Estimated by a model fitted to DFT

Fm-3m Cs2TeBr6(111) on R-3m TlErS2(0001) | estimated r2SCAN+rVV10 | work of separation 0.19 J/m²